A fitted model's guesses for real and hypothetical materials

Crystal	Symmetry	Method	Bulk modulus [GPa]
Cu3 Mn12 Ti4 Zr3	P6_3	ML-r2SCAN meta-GGA	87
Co4 Sn5	Cmcm	ML-DFT (PBEsol)	132